These calculated values have been blurred a little, so none is exact.

The approximate DFT-HSE06 prediction for the solute segregation energy ΔE_seg referenced to a bulk-like site in Ge of an interstitial copper impurity at the film-substrate interface of Si₀.₅Ge₀.₅ on Ge(001) (1.55×10¹⁴/cm²) (remark: another sort of site lies lower; the alloy is an ordered stand-in) is about -0.32 eV.
Next is P41212 SiO2(001) on R-3m NaErS2(10-14) (remark: 4f levels left out), where approximate r2SCAN+rVV10 with HSE06 band edges puts the E_c(SiO₂) - E_c(NaErS₂) at about 0.55 eV.
Approximate DFT-r2SCAN puts the metastable E(-/2-) - E_VBM for the La_Hf–Ba_Hf pair in monoclinic HfO₂ (remark: the host may rearrange around Ba_Hf–La_Hf(-1)) at about 0.9 eV.
For the Hᵢ–Ba_Hf pair in baddeleyite-type HfO₂ (remark: the host may rearrange around Ba_Hf(0)), the E_bind for neutral defects (energy cost of separating the pair) at the approximate DFT-HSE06 level of theory is about 4.53 eV.
Approximate DFT-r2SCAN predicts the impurity energy in bulk Si₀.₅Ge₀.₅ relative to bulk germanium for magnesium replacing germanium or silicon at the interface of Si₀.₅Ge₀.₅ grown on (001)-oriented germanium (1.55×10¹⁴/cm²) (remark: the alloy is an ordered stand-in) to be 0.41 eV.
For the junction between Ga₀.₀₆₂₅Al₀.₉₃₇₅As and GaAs, strained to GaAs (110), the E_c(GaAs) - E_c(Al₀.₉₃₇₅Ga₀.₀₆₂₅As) at the approximate HSE06 + SOC level of theory is 0.00 eV.
In this work, the GB segregation energy at the energetically preferred site for Mo with Ga in solid solution (700 K) at the approximate DFT-r2SCAN level is about -0.95 eV.
For reference, the approximate DFT-HSE06 three-dimensional migration energy for diffusion of interstitial oxygen in GaAs (neutral) is 1.7 eV.
For the E_bind for neutral defects (energy cost of separating the pair) for In on Ga's site next to N on O's site in β-Ga2O3 (C2/m), the approximate DFT-HSE06 value is 0.0 eV.
For the Al₀.₂₅Ga₀.₇₅As/GaAs(001) heterojunction with an interfacial O_As defect (1.56×10¹⁴/cm²), we find the approximate DFT-r2SCAN segregation energy from bulk Al₀.₂₅Ga₀.₇₅As to be about -0.08 eV.
Next is diffusion of the N_P-V_P complex in GaP (+1 charge state) (remark: At the lowest form or the saddle a carrier is only weakly bound, and spreads over much of the supercell), where approximate DFT-r2SCAN puts the highest transition state energy for dopant hopping at 3.23 eV.
Q: What is the approximate DFT-r2SCAN migration energy for two-dimensional diffusion in the (0 0 1) plane for diffusion of the C_O-V_O complex in SnO (P4/nmm, no. 129, tetragonal, neutral)? A: about 1.4 eV.
